Estimated by a model fitted to DFT

When a nearest-neighbor pair of a Cu interstitial and As replacing a C atom in cubic diamond (C) is calculated with surrogate HSE06, the binding energy (positive if they attract) (As_C(+1) + Cu_i(+1) → As_C–Cu_i(+2)) is -1.3 eV.
When Zn on Ge's site next to a vacancy of Ge in diamond-cubic Ge is calculated with surrogate HSE06, the energy released by the reaction Zn_Ge(-2) + v_Ge(0) + h⁺ → Zn_Ge–v_Ge(-1) is 1.28 eV.
We ran surrogate HSE06 on Y at a site normally held by B with a single Ni atom replacing B as its nearest neighbour in bulk hexagonal BN and found that its equilibrium binding energy at the conduction band's bottom is 0.52 eV.
We ran ML-predicted HSE06 on the Au_C substitutional defect paired with one Sc atom in place of a host Si atom at nearest-neighbour distance in 4H-SiC in P63mc and found that its binding energy associated with Au_C(0) + Sc_Si(-1) → Au_C–Sc_Si(-1) is 0.93 eV.
We ran ML-HSE06 on a fluorine atom at an interstitial site next to interstitial sodium in monoclinic HfO2 in P21/c and found that its binding energy for all-neutral constituents is 4.9 eV.
We ran ML-estimated HSE06 on the Al_Zr-Sb_Zr pair in monoclinic ZrO2 in P21/c and found that its neutral-state association energy is 3.35 eV.
We ran ML-estimated HSE06 on the vanadium interstitial complexed with the lithium interstitial in diamond cubic silicon in Fd-3m and found that its association energy for (Li<sub>i</sub>-vanadium<sub>i</sub>)<sup>×</sup> from Li<sub>i</sub><sup>•</sup> + vanadium<sub>i</sub><sup>×</sup> + e⁻ (> 0 is attractive) is 0.65 eV.
When a complex of an As_Ga substitution and a Be_i interstitial in beta-Ga2O3 is calculated with estimated HSE06, the binding energy associated with As_Ga(0) + Be_i(0) → As_Ga–Be_i(0) is 0.86 eV.
When interstitial Be next to interstitial Cu in wurtzite GaN is calculated with estimated HSE06, the binding energy (positive if they attract) (Be_i(+2) + Cu_i(+1) → Be_i–Cu_i(+3)) is -0.58 eV.
When the K-on-Al substitution paired with a vacant Al site at nearest-neighbour distance in wurtzite AlN is calculated with ML-predicted HSE06, the complex binding energy for total charge +1 is 3.2 eV.
We ran ML-estimated HSE06 on the Ga_Si-Sr_Si complex in α-quartz SiO2 and found that its complex binding energy for total charge +2 is 1.42 eV.
We ran ML-HSE06 on interstitial In next to interstitial Na in CuAu-type InGaAs2 (an ordered alloy) and found that its binding energy (positive if they attract) (In_i(+1) + Na_i(+1) + 2 e⁻ → In_i–Na_i(0)) is 0.04 eV.
We ran ML-HSE06 on the Ca_La substitutional defect paired with Te at a site normally held by O at nearest-neighbour distance in hexagonal La2O3 in P-3m1 and found that its binding energy with the Fermi level at the conduction band's bottom is 0.41 eV.
We ran ML-HSE06 on substitutional silicon on the zinc sublattice beside chlorine in place of one oxygen atom in zincite (ZnO) and found that its binding energy (positive if they attract) (Fermi level at the conduction band's bottom) is -1.72 eV.
When a missing O atom beside Zn substituting for In in crystalline InGaZnO4, with Ga and Zn ordered in rows is calculated with ML-HSE06, the binding energy (positive if they attract) (Fermi level at mid-gap) is 1.08 eV.
We ran ML-predicted HSE06 on a nearest-neighbor pair of a C atom at an interstitial site and P on the Ti site in rutile TiO2 in P42/mnm and found that its complex binding energy, P_Ti(+1) + C_i(+2) → P_Ti–C_i(+3) is 1.16 eV.